{"compound": "orthorhombic TiSi(001)/stannite-type Cu2CdSnTe4(001) contact", "method": "ML-r²SCAN+rVV10 with HSE06 band edges", "remark": "this method failed a lab check", "electron injection barrier [eV]": 0.17}
{"compound": "cubic V3Sn(100)/cation-ordered rock-salt Li3NbO4(100) contact", "method": "ML-r²SCAN+rVV10 with HSE06 band edges", "remark": "this method failed a lab check", "electron injection barrier [eV]": 1.00}
{"compound": "tetragonal MoO2(001)/cubic GaP(111)A contact, lattice match 3", "method": "ML-r²SCAN+rVV10 with HSE06 band edges", "remark": "this method failed a lab check", "electron injection barrier [eV]": 1.43}
{"compound": "hexagonal Be(0001)/orthorhombic perovskite YScO3(110) contact", "method": "ML-r²SCAN+rVV10 with HSE06 band edges", "remark": "this method failed a lab check", "electron injection barrier [eV]": 2.53}
{"compound": "tetragonal CoPt(001)/orthorhombic Sb2Se3(100) contact", "method": "ML-r²SCAN+rVV10 with HSE06 band edges", "remark": "this method failed a lab check", "electron injection barrier [eV]": 0.72}
{"compound": "cubic LaSn3(100)/cubic TiNiSn(100) contact", "method": "ML-r²SCAN+rVV10 with HSE06 band edges", "remark": "this method failed a lab check", "electron injection barrier [eV]": -0.02}
{"compound": "Fm-3m Ca(111) on I41/a CaWO4(101)", "method": "ML-r²SCAN+rVV10 with HSE06 band edges", "remark": "this method failed a lab check", "electron injection barrier [eV]": 0.46}
{"compound": "tetragonal Zr5Te4(110)/cubic BaSe(100) contact", "method": "ML-r²SCAN+rVV10 with HSE06 band edges", "remark": "this method failed a lab check", "electron injection barrier [eV]": 0.59}
{"compound": "body-centered cubic Nb(100)/monoclinic Y2GeO5(20-1) contact", "method": "ML-r²SCAN+rVV10 with HSE06 band edges", "remark": "this method failed a lab check", "electron injection barrier [eV]": 1.20}
{"compound": "face-centered cubic Au(100)/cubic SrF2(111) contact, lattice match 2", "method": "ML-r²SCAN+rVV10 with HSE06 band edges", "remark": "this method failed a lab check", "electron injection barrier [eV]": 4.23}
{"compound": "body-centered cubic Mo(110)/orthorhombic Sr2Ta2O7(010) contact", "method": "ML-r²SCAN+rVV10 with HSE06 band edges", "remark": "this method failed a lab check", "electron injection barrier [eV]": -0.04}
{"compound": "hexagonal V2AlC(0001)/trigonal Er2O2Se(0001) contact", "method": "ML-r²SCAN+rVV10 with HSE06 band edges", "remark": "this method failed a lab check; 4f levels left out", "electron injection barrier [eV]": 0.73}
{"compound": "Fm-3m YB12(100) on I41/a BaWO4(101)", "method": "ML-r²SCAN+rVV10 with HSE06 band edges", "remark": "this method failed a lab check", "electron injection barrier [eV]": 1.32}
{"compound": "hexagonal AuSn(10-11)/cubic C(110) contact, lattice match 4", "method": "ML-r²SCAN+rVV10 with HSE06 band edges", "remark": "this method failed a lab check", "electron injection barrier [eV]": 4.11}
{"compound": "tetragonal V8N(100)/rhombohedral Ga2O3(0001) contact", "method": "ML-r²SCAN+rVV10 with HSE06 band edges", "remark": "this method failed a lab check", "electron injection barrier [eV]": 0.44}
{"compound": "α-Al(111)/trigonal SrMg2As2(0001) contact", "method": "ML-r²SCAN+rVV10 with HSE06 band edges", "remark": "this method failed a lab check", "electron injection barrier [eV]": 0.85}